ScRuAs (scandium ruthenium arsenide) (P-62m, no. 189); ML-r2SCAN, quasi-harmonic to first order; α_V/3 at 300 K (r2SCAN) 9.8 10⁻⁶/K
Ba4ReAg2O10 (barium rhenium silver oxide) (Cm, no. 8); ML-r2SCAN; bulk modulus K 81 GPa
Mg13Mn3O16 (magnesium manganese oxide) (Pm-3m, no. 221); ML-HSE06; predicted band gap E_g 3.93 eV
glassy GaGeSe (atomic ratio Ga:Ge:Se = 24:3:73); ML-r2SCAN with HSE06's shift (remark: a learned potential made the glass; this method failed a lab check); predicted Tauc bandgap E_g 1.40 eV
glassy GeSbTeSe (atomic ratio Ge:Sb:Te:Se = 24:43:17:16); ML-r2SCAN (remark: a learned potential made the glass); static relative permittivity 35.2
interface between Pb(111) and Ta2C(0001) (anti-CdI2 type); ML-r2SCAN+rVV10 (remark: this method failed a lab check); work of separation 2.64 J/m^2
Ca2Ti5ZnGa11Sb4Pd3 (P4/nmm); ML-r2SCAN, from the Fermi surface; mean plasma energy ħω_p 2.82 eV
Ta20V3Zn5Cr3 (Immm), (112) surface; ML-r2SCAN; WF 4.03 eV
Ba3SrZn2W2O12 (R3m), Nb on W's site, in the growth that favours it most; ML-r2SCAN with HSE06 band edges (remark: further charges may be stable); formation energy ΔE_f with the Fermi level at the center of the bandgap 0.38 eV
junction between In0.75Ga0.25As0.8125Sb0.1875 and Al0.3125Ga0.6875Sb, (110) orientation, at the in-plane lattice constant of InAs0.4375P0.5625; ML-HSE06+SOC (remark: this method failed a lab check); conduction-band edge of Al0.3125Ga0.6875Sb above that of In0.75Ga0.25As0.8125Sb0.1875 0.94 eV
Sr8Ca7Zn7P22 (strontium calcium zinc phosphide) (Cmc2_1, no. 36), (221) surface plane, from the bulk band edges; ML-HSE06; E_vac − E_VBM 3.92 eV
glassy GeAsSe (atomic ratio Ge:As:Se = 33:30:37); ML-r2SCAN+rVV10 (remark: a learned potential made the glass); volumetric mass density 4.69 g/cm^3